Surrogate-model predictions

With surrogate DFT-HSE06, we obtain for an antimony-on-aluminum substitution neighboring a hafnium-on-aluminum substitution in theta-Al₂O₃ a binding energy (positive if they attract) (Hf_Al(-1) + Sb_Al(-2) → Hf_Al–Sb_Al(-3)) of 0.79 eV.

With ML-estimated DFT-HSE06, we obtain for Br on N's site next to interstitial O in beta-Si3N4 (P63/m) a binding energy (positive if they attract) (Br_N(0) + O_i(-2) → Br_N–O_i(-2)) of 1 eV.

Calculations on a cobalt interstitial neighboring a fluorine-on-oxygen substitution in cubic Y₂O₃ with surrogate DFT-HSE06 yield a binding energy (positive if they attract) (Fermi level at mid-gap) of -0.19 eV.

With ML-predicted DFT-HSE06, we obtain for a hydrogen interstitial neighboring a germanium-on-zinc substitution in wurtzite ZnO a binding energy (positive if they attract) (Ge_Zn(+2) + H_i(+1) → Ge_Zn–H_i(+3)) of -0.97 eV.

With estimated DFT-HSE06, we obtain for Pd on Si's site next to interstitial Mn in diamond cubic Si (Fd-3m) a binding energy (positive if they attract) (Pd_Si(-1) + Mn_i(+1) → Pd_Si–Mn_i(0)) of 1.46 eV.

Calculations on In on Hf's site next to Nb on Hf's site in monoclinic HfO2 (P21/c) with estimated DFT-HSE06 yield a binding energy (positive if they attract) (In_Hf(-1) + Nb_Hf(0) → In_Hf–Nb_Hf(-1)) of 0.07 eV.

Calculations on a lanthanum-on-cadmium substitution neighboring a carbon-on-tellurium substitution in zinc-blende CdTe (F-43m) with ML-predicted DFT-HSE06 yield a binding energy (positive if they attract) (between neutral defects) of 1.6 eV.

Calculations on a molybdenum-on-gallium substitution neighboring an arsenic-on-oxygen substitution in beta-Ga₂O₃ (C2/m) with ML-predicted DFT-HSE06 yield a binding energy (positive if they attract) (As_O(-1) + Mo_Ga(0) → As_O–Mo_Ga(-1)) of 0.45 eV.

Calculations on an yttrium-on-gallium substitution neighboring an yttrium-on-gallium substitution in wurtzite GaN with ML-DFT-HSE06 yield a binding energy (positive if they attract) (between neutral defects) of -0.11 eV.

With ML-estimated DFT-HSE06, we obtain for a tin-on-aluminum substitution neighboring a niobium-on-aluminum substitution in wurtzite AlN (P6₃mc) a binding energy (positive if they attract) (Fermi level at the valence band's top) of -1.02 eV.

With estimated DFT-HSE06, we obtain for a niobium-on-gallium substitution neighboring a copper-on-gallium substitution in ZB GaAs a binding energy (positive if they attract) (Cu_Ga(-1) + Nb_Ga(+1) → Cu_Ga–Nb_Ga(0)) of 1 eV.

With ML-estimated DFT-HSE06, we obtain for a titanium-on-gallium substitution neighboring a tellurium-on-phosphorus substitution in zinc-blende GaP (F-43m) a binding energy (positive if they attract) (between neutral defects) of 1.16 eV.